Rough figures, taken from calculations and perturbed at random

Formula & Space group & Case & Theory & Result \\
\hline
monoclinic HfO2 & P21/c & Al-on-Hf substitution as a nearest neighbour of an interstitial Cu atom & approximate HSE06 & reaction energy gain for Al_Hf(0) + Cu_i(+2) → Al_Hf–Cu_i(+2) 1.37 eV \\
4H-SiC & - & beryllium replacing a silicon atom paired with an O_C substitution & approximate HSE06 & binding energy, neutral complex from neutral partners 6.78 eV \\
wurtzite AlN & - & complex of substitutional oxygen on the nitrogen sublattice and silicon substituting for aluminum & approximate HSE06 & binding energy (positive if they attract) (Fermi level at mid-gap) -1 eV \\
hafnon (HfSiO4) & - & complex of one F atom in place of a host O atom and an interstitial H atom at nearest-neighbour separation & approximate HSE06 & binding energy (positive if they attract) (F_O(+1) + H_i(-1) → F_O–H_i(0)) 1.37 eV \\